compound	space group	theory	electronic density of states N(EF) with SO coupling [per eV per atom]
CuO6Pt2	P-31m	ML-DFT-r2SCAN	0.433
AuTe3Zn	P-1	ML-r2SCAN+rVV10	0.194